Surrogate-model predictions

Q: What does surrogate HSE06 give for interstitial F next to interstitial Mn in C [Fd-3m]?
A: The binding energy (positive if they attract) (F_i(-1) + Mn_i(+1) → F_i–Mn_i(0)) is 1.97 eV.

Q: What does ML-predicted r²SCAN give for vacancy-assisted diffusion of substitutional C on Cu sites in fcc Cu [Fm-3m]?
A: The migration barrier is 1.01 eV.

Task: estimate the ML-HSE06 result for Mn on In's site next to Mn on In's site in bixbyite In2O3 [Ia-3].
Answer: binding energy (positive if they attract) (Mn_In(0) + Mn_In(0) → Mn_In–Mn_In(0)) 0.33 eV

Task: estimate the surrogate r²SCAN result for vacancy-assisted diffusion of substitutional vanadium on Ge sites in diamond-cubic Ge [Fd-3m] (neutral).
Answer: migration barrier 1.34 eV

Q: What does surrogate HSE06 give for Al_Si–Al_Si in beta-Si3N4?
A: The binding energy (positive if they attract) (Al_Si(-1) + Al_Si(-1) → Al_Si–Al_Si(-2)) is -0.75 eV.

Task: estimate the ML-HSE06 result for Zr_Hf–H_i in m-HfO2.
Answer: binding energy (positive if they attract) (Zr_Hf(0) + H_i(+1) → Zr_Hf–H_i(+1)) 0.01 eV

Task: estimate the surrogate HSE06 result for Cu_Si–Li_Zr in zircon-type ZrSiO4.
Answer: binding energy (positive if they attract) (Cu_Si(0) + Li_Zr(-1) → Cu_Si–Li_Zr(-1)) 1.17 eV

Q: What does ML-predicted HSE06 give for K on Ga's site next to Sn on In's site in CuAu-I ordered InGaAs2 [P-4m2] (an ordered alloy)?
A: The binding energy (positive if they attract) (K_Ga(0) + Sn_In(+1) → K_Ga–Sn_In(+1)) is 0.26 eV.